Values estimated by a neural network for real and hypothetical materials:

Calculations on the In0.625Al0.0625Ga0.3125As/Al0.0625Ga0.9375As0.875Sb0.125 heterojunction, coherently strained to (001)-oriented GaAs with ML-HSE06 + SOC (remark: this method failed a lab check) yield a conduction band lineup (Al0.0625Ga0.9375As0.875Sb0.125 measured from In0.625Al0.0625Ga0.3125As) of 0.43 eV.